Rough figures, taken from calculations and perturbed at random

α-quartz GeO2 [P3121], substitutional Y on the Ge site as a nearest neighbour of a single Si atom replacing Ge
functional: approximate HSE06
remark: Si_Ge–Y_Ge can rearrange into a lower defect; the host may rearrange around Si_Ge–Y_Ge(+2); Y_Ge can rearrange into a lower defect; the host may rearrange around Y_Ge(+2); a lower state of Y_Ge(+2) may be missing
binding energy associated with Si_Ge(0) + Y_Ge(+2) → Si_Ge–Y_Ge(+2): -0.04 eV

HfZrO4 [Pc], complex of the Y_Zr substitutional defect and a vacancy left by a missing O atom at nearest-neighbour separation, an ordered alloy
functional: approximate HSE06
binding energy associated with Y_Zr(-1) + v_O(-2) → Y_Zr–v_O(-3): -0.25 eV